A fitted model's guesses

We ran ML-r²SCAN on In1 P3 Pr3 Y2 (I4/mcm, No. 140) and found that its elastic modulus (E) is 108 GPa. When Cs2K3Sm3Cr2Te4S6 (R-3m) is calculated with ML-r2SCAN+rVV10, the elastic modulus (E) is 52 GPa. We ran ML-r²SCAN on As1 Pd1 Th1 (P6_3/mmc, No. 194) and found that its elastic modulus (E) is 127 GPa. When RaMgF4 (P2/c) is calculated with ML-r²SCAN, the elastic modulus (E) is 82 GPa.